Rough figures, taken from calculations and perturbed at random

We ran approximate HSE06 on diffusion of interstitial Al in diamond-cubic germanium (+1 charge state) and found that its migration barrier (in all three dimensions) is 1.26 eV.

When As migration by the vacancy mechanism in SiC [F-43m] (3C, on Si's site, paired with a vacancy of Si, charge 0, unpaired electrons: 1) is calculated with approximate HSE06, the migration barrier (in all three dimensions) is 4.77 eV.